Surrogate-model predictions for materials that may not exist.

With ML-r2SCAN with spin–orbit coupling, we obtain for Cs₂K₂HI₂Br (P3, No. 143) a CB spin splitting of 0.0 meV.
Calculations on Tl₃TaSe₃S (R3m, No. 160) with ML-r2SCAN with spin–orbit coupling yield a CB spin splitting of 53.0 meV.
Calculations on Cd10Sn3Ge2Te15 (P42/mcm) with ML-r2SCAN with spin–orbit coupling yield a CB spin splitting of 0.0 meV.
With ML-r2SCAN with spin–orbit coupling, we obtain for Er₂GeO₅ (P2₁/c, No. 14) a CB spin splitting of 0.0 meV.
With ML-r2SCAN with spin–orbit coupling, we obtain for ZnCd₄SiSnO₉ (P1̄, No. 2) a CB spin splitting of 0.0 meV.
With ML-r2SCAN with spin–orbit coupling, we obtain for C₅H₆N₁₀S (P1̄, No. 2) a CB spin splitting of 0.0 meV.
With ML-r2SCAN with spin–orbit coupling, we obtain for C₁₅H₁₆Al₂O₄ (P1̄, No. 2) a CB spin splitting of 0.0 meV.
Calculations on Li₆SrCa₃P₂N₈ (P3̄m1, No. 164) with ML-r2SCAN with spin–orbit coupling yield a CB spin splitting of 0.0 meV.
With ML-r2SCAN with spin–orbit coupling, we obtain for MgCdSi₂Sb₄ (I4̄, No. 82) a CB spin splitting of 0.0 meV.
Calculations on C2Cl6 (Pnma) with ML-r2SCAN with spin–orbit coupling yield a CB spin splitting of 0.0 meV.
With ML-r2SCAN with spin–orbit coupling, we obtain for NbBiO₄ (Cm, No. 8) a CB spin splitting of 92.4 meV.
With ML-r2SCAN with spin–orbit coupling, we obtain for NaRb(BH4)2 (P3m1) a CB spin splitting of 0.0 meV.
With ML-r2SCAN with spin–orbit coupling, we obtain for RbNi₂Se₃ (R3̄m, No. 166) a CB spin splitting of 0.0 meV.
Calculations on C₆H₁₀Cl₆N₄Sn (P4̄2₁c, No. 114) with ML-r2SCAN with spin–orbit coupling yield a CB spin splitting of 0.0 meV.
With ML-r2SCAN with spin–orbit coupling, we obtain for Ca₃Ni₂O₈ (R3̄m, No. 166) a CB spin splitting of 0.0 meV.
With ML-r2SCAN with spin–orbit coupling, we obtain for Bi₆Cr₂O₁₅ (Ccc2, No. 37) a CB spin splitting of 10.7 meV.
With ML-r2SCAN with spin–orbit coupling, we obtain for AgHV2S6 (C2/c) a CB spin splitting of 0.0 meV.
With ML-r2SCAN with spin–orbit coupling, we obtain for Li₂Ac₂SeS₃O₁₆ (P1̄, No. 2) a CB spin splitting of 0.0 meV.
With ML-r2SCAN with spin–orbit coupling, we obtain for Ca(HSeO₄)₂ (P2₁/c, No. 14) a CB spin splitting of 0.0 meV.
With ML-r2SCAN with spin–orbit coupling, we obtain for scandium niobate (C2, No. 5) a CB spin splitting of 0.6 meV.
With ML-r2SCAN with spin–orbit coupling, we obtain for SrHF (P4/nmm) a CB spin splitting of 0.0 meV.
With ML-r2SCAN with spin–orbit coupling, we obtain for NiGeS3 (Amm2) a CB spin splitting of 2.2 meV.
With ML-r2SCAN with spin–orbit coupling, we obtain for KTlAs (C2/m, No. 12) a CB spin splitting of 0.0 meV.
With ML-r2SCAN with spin–orbit coupling, we obtain for K₂BeH₄ (Pnma, No. 62) a CB spin splitting of 0.0 meV.